# A fitted model's guesses for known or invented materials

With ML-r2SCAN+rVV10, we obtain for a (01-1)-oriented triclinic Bi8Se9S3 surface (P-1, No. 2) an estimated surface band gap of 1.03 eV. With ML-r2SCAN meta-GGA, we obtain for a (010)-oriented orthorhombic GaO3 surface (Aea2, No. 41) an estimated surface band gap of 2.11 eV. Calculations on the (21-1) surface of Ba2Fe3HP6O22 (P-1) with ML-r2SCAN+U yield an estimated surface band gap of 1.81 eV. With ML-r2SCAN+U, we obtain for a (210)-oriented monoclinic WRe3ON7H4 surface (Pm, No. 6) an estimated surface band gap of 0.34 eV. Calculations on a (100)-oriented tetragonal LaTaTiN2O11 surface (I4mm, No. 107) with ML-r2SCAN meta-GGA yield an estimated surface band gap of 2.20 eV. With ML-r2SCAN meta-GGA, we obtain for a (001)-oriented tetragonal Ag2MgHfSe4 surface (I-42m, No. 121) an estimated surface band gap of 1.71 eV. With ML-r2SCAN+rVV10, we obtain for a (100)-oriented tetragonal HgAlGaS4 surface (I-4, No. 82) an estimated surface band gap of 1.67 eV. With ML-r2SCAN meta-GGA, we obtain for a (110)-oriented tetragonal SnSiO4 surface (I41/amd, No. 141) an estimated surface band gap of 2.77 eV. Calculations on a (11-22)-oriented trigonal RaMnSO6 surface (P312, No. 149) with ML-r2SCAN+U yield an estimated surface band gap of 1.34 eV. With ML-r2SCAN meta-GGA, we obtain for the (001) surface of CsK2Sc(AsO4)2 (C2/c) an estimated surface band gap of 4.41 eV. With ML-r2SCAN+U, we obtain for the (110) surface of CaVAs2O8 (P21/c) an estimated surface band gap of 1.75 eV. Calculations on a (11-20)-oriented trigonal SrPdWO6 surface (P312, No. 149) with ML-r2SCAN meta-GGA yield an estimated surface band gap of 0.51 eV. With ML-r2SCAN meta-GGA, we obtain for a (010)-oriented monoclinic Ba7Hf11Mg2O33 surface (C2/c, No. 15) an estimated surface band gap of 1.30 eV. Calculations on a (011)-oriented orthorhombic BaSc2CuO5 surface (Pnma, No. 62) with ML-r2SCAN meta-GGA yield an estimated surface band gap of 0.77 eV. Calculations on the (001) surface of AgCd2AlS4 (I-42m) with ML-r2SCAN meta-GGA yield an estimated surface band gap of 1.80 eV. With ML-r2SCAN meta-GGA, we obtain for a (001)-oriented monoclinic GaOF surface (P21/c, No. 14) an estimated surface band gap of 2.87 eV. Calculations on a (100)-oriented orthorhombic SrV8O14 surface (Pbam, No. 55) with ML-r2SCAN meta-GGA yield an estimated surface band gap of 0.16 eV. Calculations on a (010)-oriented orthorhombic MgYF3 surface (Cmcm, No. 63) with ML-r2SCAN+rVV10 yield an estimated surface band gap of 0.81 eV. Calculations on the (2-15) surface of Cs4TaNbCuSe7 (P1) with ML-r2SCAN+rVV10 yield an estimated surface band gap of 0.68 eV. With ML-r2SCAN+rVV10, we obtain for a (10-11)-oriented rhombohedral cobalt metagermanate surface (R-3, No. 148) an estimated surface band gap of 2.79 eV. With ML-r2SCAN meta-GGA, we obtain for a (30-1)-oriented monoclinic Cs2HgO2 surface (P2/m, No. 10) an estimated surface band gap of 2.35 eV. With ML-r2SCAN+rVV10, we obtain for the (010) surface of Sr2SiSe4 (Pnma) an estimated surface band gap of 2.37 eV. Calculations on a (130)-oriented orthorhombic Ni4In6O13 surface (Iba2, No. 45) with ML-r2SCAN meta-GGA yield an estimated surface band gap of 0.67 eV. With ML-r2SCAN+U, we obtain for a (010)-oriented orthorhombic Sn2MoO4 surface (Pbca, No. 61) an estimated surface band gap of 1.20 eV. With ML-r2SCAN meta-GGA, we obtain for a (100)-oriented monoclinic Cu2MnSiTe2S2 surface (C2, No. 5) an estimated surface band gap of 1.08 eV. With ML-r2SCAN+rVV10, we obtain for a (100)-oriented triclinic YZr2AsSe6S2 surface (P-1, No. 2) an estimated surface band gap of 0.78 eV. Calculations on a (0001)-oriented hexagonal BaAl8V4O17 surface (P63/mmc, No. 194) with ML-r2SCAN+U yield an estimated surface band gap of 0.89 eV. Calculations on a (0001)-oriented trigonal Sr2CaO3 surface (P-3m1, No. 164) with ML-r2SCAN meta-GGA yield an estimated surface band gap of 2.23 eV. Calculations on a (20-1)-oriented monoclinic Zr3O5 surface (C2/m, No. 12) with ML-r2SCAN+U yield an estimated surface band gap of 0.52 eV. With ML-r2SCAN meta-GGA, we obtain for a (102)-oriented tetragonal YCuITe surface (P4/nmm, No. 129) an estimated surface band gap of 0.63 eV. With ML-r2SCAN meta-GGA, we obtain for a (100)-oriented orthorhombic Ni2Sc2O5 surface (Pna21, No. 33) an estimated surface band gap of 2.23 eV. Calculations on a (20-1)-oriented triclinic BaAl2HfO6 surface (P-1, No. 2) with ML-r2SCAN meta-GGA yield an estimated surface band gap of 4.39 eV.